Estimates for ideal, clean interfaces

ML-r²SCAN+rVV10 gives CuAu(101) on a SrMoO3(110) substrate (remark: this method has passed no lab check, and failed one on pairs that react) a work of separation of 1.25 J/m².
ML-r²SCAN+rVV10 gives MnPt(110)/YbIn(100) a work of separation of 2.73 J/m².
ML-r²SCAN+rVV10 gives SiSe2(010)/LaOCl(001) a work of separation of 0.38 J/m².
ML-r²SCAN+rVV10 gives P-3m1 BaMg2P2(0001) on R-3 SbI3(0001) a work of separation of 0.44 J/m².
ML-r²SCAN+rVV10 gives SrRuO3(010)/HoHg(100) a work of separation of 5.08 J/m².
ML-r²SCAN+rVV10 predicts that HfN(100)/InAs(110) (remark: this method failed a lab check: work of separation) has a work of separation of 1.39 J/m².
ML-r²SCAN+rVV10 predicts that F-43m GaAs(110) on Fm-3m SrCl2(110) has a work of separation of 0.35 J/m².
ML-r²SCAN+rVV10 gives Ti2O(0001)/TlCl(110) (remark: this method failed a lab check: work of separation) a work of separation of 1.68 J/m².
ML-r²SCAN+rVV10 predicts that SrPd5(11-21)/Te3SeO8(001) (remark: this method failed a lab check: work of separation) has a work of separation of 0.88 J/m².
ML-r²SCAN+rVV10 predicts that Re(0001) on a KBr(001) substrate (remark: this method failed a lab check: a work of adhesion's change between two substrates) has a work of separation of 0.47 J/m².
ML-r²SCAN+rVV10 predicts that TaN(11-20) [P-62m]/CaCN2(01-12) (remark: this method failed a lab check: work of separation) has a work of separation of 0.85 J/m².
ML-r²SCAN+rVV10 predicts that Fm-3m Cu(110) on F-43m ScAuSn(110) (remark: this method failed a lab check: work of separation) has a work of separation of 2.8 J/m².
ML-r²SCAN+rVV10 gives hexagonal CdS(0001)A/Na2S(111) a work of separation of 0.55 J/m².
ML-r²SCAN+rVV10 predicts that Hf2Ge(112)/ScSi(010) has a work of separation of 2.4 J/m².
ML-r²SCAN+rVV10 gives Os(0001)/SrBi2O4(100) (remark: this method failed a lab check: work of separation) a work of separation of 1.1 J/m².
ML-r²SCAN+rVV10 predicts that Al(111) on a rock salt-type TaN(001) substrate (remark: this method has passed no lab check, and failed one on pairs that react) has a work of separation of 2.08 J/m².
ML-r²SCAN+rVV10 gives ErMg(111)/ZrB2(11-20) a work of separation of 3.38 J/m².
ML-r²SCAN+rVV10 gives PdCoO2(0001)/RbLuSe2(0001) (remark: this method failed a lab check: work of separation) a work of separation of 1.12 J/m².
ML-r²SCAN+rVV10 predicts that Ta2Si(112)/NaNO3(0001) (remark: this method failed a lab check: work of separation) has a work of separation of 3.37 J/m².
ML-r²SCAN+rVV10 predicts that CoSi2(111)/cubic C(111) (remark: this method failed a lab check: work of separation) has a work of separation of 4.78 J/m².
ML-r²SCAN+rVV10 gives Cr(100)/PdCoO2(01-15) a work of separation of 4.03 J/m².
ML-r²SCAN+rVV10 predicts that P63/mmc RhTe(10-11) on I4/mmm In(001) has a work of separation of 2.01 J/m².
ML-r²SCAN+rVV10 gives Au(001) on Ti-ended Ti2AlC(0001) (211 MAX structure) (remark: this method has passed no lab check, and failed one on pairs that react) a work of separation of 4.38 J/m².
ML-r²SCAN+rVV10 predicts that Pm-3m Ti3InN(111) on Cmmm BiTi8O7(010) has a work of separation of 2.63 J/m².